According to ML-r²SCAN+rVV10, a-S-Ge-Te (33 at.% Ge and 27 at.% Te, balance S) (remark: a learned potential made the glass) has a density ρ of 3.97 g cm⁻³. According to ML-r2SCAN meta-GGA, Cs3Si2C12 in P-3m1 has a predicted energy gap of 0.00 eV. At the ML-r2SCAN meta-GGA level, SrMg2(AsO4)2 in P-1 (calculated at 300 K) shows an isotopically pure lattice thermal conductivity of 2.21 W m⁻¹ K⁻¹. According to ML-r2SCAN meta-GGA, the BaCa6V4O17 (01-12) surface in R-3m has a surface energy σ of 0.82 J/m2. At the ML model of the study of a defect (r²SCAN, against HSE06's band edges) level, a fluorine substitutional on selenium (F_Se) in La2MgO2Se2 in P-4m2 (remark: further charges may be stable) shows a formation energy of the defect with the Fermi level at mid-gap, under growth conditions that favour it of 0.13 eV. According to ML-r2SCAN meta-GGA, the a-SiO2/a-HfO2 interface with Ce–In oxide interlayer (cation ratio 50:50) (remark: a learned potential made the glass; this method failed a lab check; the HfO2 is largely crystalline) has a gate threshold voltage shift of -0.341 V. According to ML-r2SCAN meta-GGA, Ga3NiAgPt3 in R3 has a predicted energy gap of 0.00 eV. At the ML-r2SCAN meta-GGA level, Hf6Ge7Al16 in Fm-3m shows a formation energy from the elements of -0.26 eV/atom.